ML PtTe₂/Pt(111) interface by ML-r2SCAN+rVV10 => ideal work of separation (unrelaxed) 1.79 J m-2
tetragonal MoSi₂(001)/tetragonal AlInP₂(100) [zincblende (110)] interface by ML-r2SCAN+rVV10 (remark: this method failed a lab check) => W_sep 1.61 J m-2
orthorhombic Ti₂SnO₄ (Pmma) by ML-r2SCAN+U => formation enthalpy -2.67 eV/atom
amorphous Dy2Si2O7 on GaN by ML-r2SCAN with hybrid band edges (remark: a learned potential made the glass; this method failed a lab check; 4f levels left out) => conduction band offset ΔE_c (positive if lower in the semiconductor) 2.78 eV
triclinic C₈H₆ZnN₃ (P-1) by ML-r2SCAN+rVV10 => hole effective mass m_p* 6.6 m0
orthorhombic BaAg₂Hg₂O₄ (Pmm2) by ML-DFT (r2SCAN) => r2SCAN high-frequency relative permittivity 5.28
hexagonal SrAl₂As₂ (P6₃/mmc), at 300 K by ML-DFT (r2SCAN) => phonon thermal conductivity of the isotopically pure crystal 11.8 W/m-K
amorphous Zr0.8Al0.2O1.9 on monolayer WS2 by ML-r2SCAN with hybrid band edges (remark: a learned potential made the glass; this method failed a lab check) => conduction band offset ΔE_c (positive if lower in the semiconductor) 1.54 eV
Fe3NiSb12 (R-3) by ML-r2SCAN+rVV10 => r2SCAN-BTE orientationally averaged lattice thermal conductivity at room temperature in the isotopically pure limit 7.5 W/m-K
Nb₃Au₂/diamond(111) contact by ML-r2SCAN with HSE06 band edges (remark: this method failed a lab check) => electron barrier height 4.03 eV
monoclinic CaNb₂O(As₄O₁₃)(As₂O₇) (C2/m), (110) slab, from the bulk band edges by ML-DFT (r2SCAN) => ionization potential 9.30 eV
rhombohedral In₃Ag₄Ga(01-18) (R-3m) by ML-DFT (r2SCAN) => surface energy γ 0.53 J m-2
tetragonal SrIn₃Ni₂SbAu₄ (I4/mmm) by ML-DFT (r2SCAN) => modulus of elasticity in shear 23.7 GPa
ML BiOI/CuZn(110) interface by ML-r2SCAN+rVV10 => ideal work of separation (unrelaxed) 0.34 J m-2
a-S₀.₆₆Sb₀.₁₉As₀.₁₅ by ML-r2SCAN+D3 (remark: a learned potential made the glass) => per-atom formation energy -0.10 eV/atom
monoclinic AlIn₃S₆ (P2₁/m) by ML-r2SCAN and r2SCAN+rVV10 => ε_inf 6.60
orthorhombic PdGe₂ (Fddd), migration of the Ge vacancy, path: the easiest by ML-r2SCAN on a learned potential's paths => migration energy ΔE_m 0.31 eV
a-Si₀.₆Be₀.₄O₁.₆/ML WS₂ insulator-semiconductor interface by ML-r2SCAN with hybrid band edges (remark: a learned potential made the glass; this method failed a lab check) => conduction band offset ΔE_c (positive if lower in the semiconductor) 2.78 eV
β-Ga₁.₅In₀.₅O₃/β-Ga₀.₇₅Al₁.₂₅O₃, pseudomorphic on β-Al₀.₂₅In₀.₂₅Ga₁.₅O₃(001) by an ML model of a dielectric-dependent hybrid + SOC (remark: this method failed a lab check) => conduction band offset ΔE_c (positive if lower in the first layer) 1.31 eV
trigonal Al₆BiS₂ (P-3m1) by ML-r2SCAN+rVV10 => modulus of elasticity in shear 20.4 GPa
Bi2Si2O7 (P21/c) by ML-r2SCAN, quasi-harmonic to first order => average linear CTE at room temperature (r2SCAN) 4.0 ppm/K
tetragonal Pt₂GaAu₉ (P4/mmm) by ML-DFT (r2SCAN) => Drude plasma frequency 6.12 eV
trigonal Mg₄Ti₁₆CoN₇ (P3m1) by ML-DFT-PBEsol => resistivity ρ at 300 K 70 μΩ-cm
rhombohedral Sc₂GeAs(10-11) (R-3m) by ML-r2SCAN+rVV10 => E_vac − E_F 3.59 eV